1. ScGa3N4 (space group No. 8): ML-DFT (r2SCAN) widest phononic band gap 60 cm⁻¹
2. BaAg2PbS4 (space group No. 23): ML-DFT (r2SCAN) polaron binding energy E_p (holes) 26.6 meV
3. Ca4Hf3Zn21Ni10 (space group No. 174): ML-DFT (r2SCAN) density 7.71 g/cc
4. SnV2O3 (space group I41/amd): ML-r2SCAN+U average volume per atom 12.9 Å^3/atom
5. CaGa2Se4 (calcium selenogallate) (space group No. 66), at T = 300 K: ML-DFT (r2SCAN) lattice thermal conductivity κ_l in the c direction 1.60 W m⁻¹ K⁻¹
6. Sn14GaBi (space group No. 123): ML-DFT (r2SCAN) 550 nm reflectance 85.4 %
7. CdZn3O4 (space group No. 156): ML-DFT (r2SCAN) magnitude of the hydrostatic piezoelectric coefficient d_h 0.45 pC/N
8. CoOF (cobalt oxyfluoride) (space group No. 59): ML-hybrid DFT (HSE06) bandgap calculated with spin–orbit coupling (SOC) 2.78 eV
9. Y6ZnPb2S14 (space group No. 143): ML-DFT (r2SCAN) hole effective mass along c 2.43 m₀
10. ZnCrMn (space group No. 38): ML-DFT (r2SCAN) ρλ along the worst axis 52 ×10⁻¹⁶ Ω m²
11. YRu2GeGa (space group No. 160): ML-DFT (r2SCAN) lowest principal unscreened plasma frequency 2.08 eV
12. BeAlCdBr4Cl2 (space group No. 15): ML-r2SCAN+rVV10 ω_max 645 cm⁻¹
13. MnSi on AlGaN2(0001): ML-r2SCAN with HSE06 band edges (remark: this method failed a lab check) p-type barrier height 2.66 eV
14. Na3La3SeS8 (space group No. 2): ML-r2SCAN + spin-orbit coupling valence-band spin-splitting energy 0.00 meV
15. GdNi (space group No. 63): ML-DFT (r2SCAN) DOS(E_F) 0.70 per eV per atom
16. AgMo6Se6 (space group C2/m): ML-r2SCAN+rVV10 imaginary dielectric function ε_2 (interband only) at 0.75 eV 3.06